Estimated by a model fitted to DFT

crystal & method & remark & W_sep [J/m^2] \\
\hline
SrRuO3 (010) [Pnma] grown on CoAsS (010) [Pca2_1] & ML-estimated r²SCAN+rVV10 & this method failed a lab check: work of separation & 1.76 \\
LaTe (100) [Fm-3m] grown on ScPtSb (110) [F-43m] & ML-estimated r²SCAN+rVV10 & this method failed a lab check: work of separation & 1.27 \\